Surrogate-model predictions

## Fd-3m PrMg2(100) on I-42m Cu2CdGeTe4(001)
ML-predicted r2SCAN+rVV10 results
remark: this method failed a lab check: work of separation
work of separation: 2.2 J/m²

## CaTa4O11(11-20) (P6_322) deposited on K3Bi(10-10) (P6_3/mmc)
ML-predicted r2SCAN+rVV10 results
work of separation: 1.25 J/m²

## Cu3Sn(001) (Pmmn) deposited on Cr(111) (Im-3m)
ML-predicted r2SCAN+rVV10 results
work of separation: 3.02 J/m²

## R-3m SrCN2(01-12) on I-42d ZnSnP2(100)
ML-predicted r2SCAN+rVV10 results
work of separation: 0.32 J/m²

## Ga2Se3(010) (Cc) deposited on Gd3BiO3(001) (C2/m)
ML-predicted r2SCAN+rVV10 results
work of separation: 0.86 J/m²

## Cr3C(011) (Pnma) deposited on La(100) (Fm-3m)
ML-predicted r2SCAN+rVV10 results
work of separation: 3.37 J/m²

## P63mc ZnO(11-20) on F-43m SiGe(110)
ML-predicted r2SCAN+rVV10 results
work of separation: 2 J/m²

## MgB2(0001) (P6/mmm) deposited on Cu2ZnGeSe4(103) (I-42m)
ML-predicted r2SCAN+rVV10 results
remark: this method failed a lab check: work of separation
work of separation: 1.52 J/m²

## P63/m Nb3S4(10-10) on P-1 Ca2V2O7(100)
ML-predicted r2SCAN+rVV10 results
remark: this method failed a lab check: work of separation
work of separation: 1.35 J/m²

## Hf(0001) on β-NaFeO2-type LiGaO2(100)
ML-predicted r2SCAN+rVV10 results
remark: this method failed a lab check: a work of adhesion's change between two substrates
work of separation: 2.71 J/m²

## CuPd(110) on Ti-ended 211 MAX-type Ti2GaC(0001)
ML-predicted r2SCAN+rVV10 results
remark: this method has passed no lab check, and failed one on pairs that react
work of separation: 4.73 J/m²

## Ti(10-11) (P6_3/mmc) deposited on RuAl(100) (Pm-3m)
ML-predicted r2SCAN+rVV10 results
work of separation: 7.18 J/m²

## Pd3Te2(010) (Cmcm) deposited on Ho2O2Se(01-11) (P-3m1)
ML-predicted r2SCAN+rVV10 results
remark: this method failed a lab check: work of separation
work of separation: 0.94 J/m²

## TiAl(101) (P4/mmm) deposited on Mo5Si3(110) (I4/mcm)
ML-predicted r2SCAN+rVV10 results
work of separation: 3.91 J/m²

## CoAl2O4(100) (Fd-3m) deposited on IrP3(100) (Im-3)
ML-predicted r2SCAN+rVV10 results
work of separation: 1.85 J/m²

## AlSb(110) (F-43m) deposited on BP(110) (F-43m)
ML-predicted r2SCAN+rVV10 results
work of separation: 1.31 J/m²

## MnPd(001) (P4/mmm) deposited on Sr3Sn2O7(100) (Cmcm)
ML-predicted r2SCAN+rVV10 results
remark: this method failed a lab check: work of separation
work of separation: 1.33 J/m²

## R-3m B13C2(01-15) on R-3m CsICl2(01-12)
ML-predicted r2SCAN+rVV10 results
remark: this method failed a lab check: work of separation
work of separation: 0.91 J/m²

## YGe(010) (Cmcm) deposited on KErTe2(0001) (R-3m)
ML-predicted r2SCAN+rVV10 results
remark: this method failed a lab check: work of separation
work of separation: 0.48 J/m²

## Cr(100) (Im-3m) deposited on SrZrO3(010) (Pnma)
ML-predicted r2SCAN+rVV10 results
remark: this method failed a lab check: work of separation
work of separation: 1.92 J/m²

## NbFeSb(110) (F-43m) deposited on GaSb(100) (F-43m)
ML-predicted r2SCAN+rVV10 results
work of separation: 1.83 J/m²

## BaWO4(101) (I4_1/a) deposited on Bi2O2Te(112) (I4/mmm)
ML-predicted r2SCAN+rVV10 results
work of separation: 0.63 J/m²

## Al2O3(100) (C2/m) deposited on K2SO4(001) (Pnma)
ML-predicted r2SCAN+rVV10 results
work of separation: 0.38 J/m²

## Co2B(101) (I4/mcm) deposited on AuZn(110) (Pm-3m)
ML-predicted r2SCAN+rVV10 results
work of separation: 3.01 J/m²

## ZrSi(010) (Cmcm) deposited on TbMg(100) (Pm-3m)
ML-predicted r2SCAN+rVV10 results
work of separation: 2.73 J/m²

## P42/mnm CrO2(100) on P63/mmc SrCuAs(10-10)
ML-predicted r2SCAN+rVV10 results
remark: this method failed a lab check: work of separation
work of separation: 1.53 J/m²

## V(110) (Im-3m) deposited on KLaO2(0001) (R-3m)
ML-predicted r2SCAN+rVV10 results
remark: this method failed a lab check: work of separation
work of separation: 0.43 J/m²

## NbN(100) (Fm-3m) deposited on BaTe2(101) (I4/mcm)
ML-predicted r2SCAN+rVV10 results
remark: this method failed a lab check: work of separation
work of separation: 1.05 J/m²

## Ba2Nb5O9(001) (P4/mmm) deposited on Cr2O3(0001) (R-3c)
ML-predicted r2SCAN+rVV10 results
remark: this method failed a lab check: work of separation
work of separation: 2.34 J/m²

## I41/amd TaBO4(100) on I-42d CuAlSe2(101)
ML-predicted r2SCAN+rVV10 results
work of separation: 0.66 J/m²

## LaBr3(10-10) (P6_3/m) deposited on ZrSe2(0001) (P-3m1)
ML-predicted r2SCAN+rVV10 results
work of separation: 0.18 J/m²

## Mg(0001) (P6_3/mmc) deposited on SrCN2(01-12) (R-3m)
ML-predicted r2SCAN+rVV10 results
remark: this method failed a lab check: work of separation
work of separation: 0.51 J/m²